formula & space group & case & theory & remark & result \\
\hline
TiS2–monolayer SnSe2 interface & - & - & ML-r²SCAN+rVV10 with HSE06 band edges & this method failed a lab check & n-SBH 0.7 eV \\
YAg8Sc7S16 & #20 & - & ML-r²SCANh & - & ε_inf 7.3 \\
CaBi4S7 & #8 & - & ML-HSE06 & - & ε_inf 10 \\
InAs0.5P0.5/AlAs0.9375P0.0625 on In0.6875Ga0.3125P(001) & - & - & ML-HSE06 + spin-orbit coupling & this method failed a lab check & valence band offset (InAs0.5P0.5 relative to AlAs0.9375P0.0625) 0.5 eV \\
amorphous Ti53As29S18 & - & - & ML-r²SCAN+rVV10 & a learned potential made the glass & formation energy per atom -1.0 eV per atom \\
Ca3TaAs3O & #62 & - & ML-r²SCAN and r²SCAN+rVV10 & - & static k value 12 \\
Cr3Rh7 & #12 & neutral missing Rh atom, rhodium-rich environment & ML-r2SCAN & - & formation energy E_f 2.1 eV \\
a-SiO2/a-HfO2 interface with Tm–Mg oxide interlayer (cation ratio 75:25) & - & - & ML-r2SCAN & a learned potential made the glass; this method failed a lab check; the HfO2 is largely crystalline & gate threshold voltage shift -0.27 V \\
Ca2Co2Sc2IrB4 & #69 & - & ML-r2SCAN & - & shear elastic modulus 56 GPa \\
marcasite-type CuSe2 (010)/cubic LaTe (100) & - & - & ML-r²SCAN+rVV10 & this method failed a lab check & work of separation W_sep 2.0 J/m² \\
K3Mg2Co2RuO8 & #35 & (101) surface & ML-r²SCAN+U & - & surface energy σ 0.8 J/m² \\
Sc15Ru8SbPt7Si & #8 & - & ML-PBEsol & - & bulk modulus B0 157 GPa \\
EuTmLiS3 & P63 & - & ML-PBEsol+U & without LO-TO splitting & highest optical phonon frequency at Γ 407 1/cm \\
LaS contact to AlAs (001) & - & - & ML-r²SCAN with HSE06 band edges & this method failed a lab check & n-SBH 1.0 eV \\
CuAl2 contact to CdSe (10-10) & - & - & ML-r2SCAN & - & specific interface energy γi 0.5 J/m² \\
amorphous 52.3Al2O3-15.3Y2O3-12.6La2O3-19.8SiO2 (mol%) & - & - & ML-r2SCAN & a learned potential made the glass & ε(0) 12 \\